Surrogate-model predictions

| Formula | Symmetry | Case | Method | Remark | Result |
|---|---|---|---|---|---|
| bixbyite indium oxide | #206 | Si–vacancy complex (Si(O)–V(In)) | ML-HSE | - | binding energy (positive if they attract) (Si_O(+5) + v_In(0) → Si_O–v_In(+5)) 6.93 eV |
| 3C-silicon carbide | #216 | Zn hopping between interstitial positions, charge state 0 | ML-estimated r²SCAN | - | migration barrier 1.6 eV |
| ferroelectric orthorhombic hafnium oxide | - | Mo–vacancy complex (Mo(Hf)–V(Hf)) | surrogate HSE | shallow levels aren't counted | transition level below conduction band (+2/+1) 5.08 eV |
| zinc-blende GaAs | F-43m | Ge on Ga's site next to interstitial F | ML-estimated HSE | - | binding energy (positive if they attract) (Fermi level at the valence band's top) -0.05 eV |
| θ-alumina | #12 | As–As complex (As(O)–As(O)) | ML-HSE | shallow levels aren't counted | transition level above valence band (0/-2) 4.29 eV |
| Ge (germanium) | - | Mn hopping between interstitial positions, charge state 0 | ML-estimated r²SCAN | - | migration barrier 0.33 eV |
| LiTaO3 | R3c | Fe migration by the interstitial mechanism, rhombohedral, charge +3 | ML-r²SCAN | - | migration barrier 1.77 eV |
| Ag (silver) | - | diffusion of Ag-site Cu via Ag vacancies | ML-r²SCAN | - | migration barrier 0.59 eV |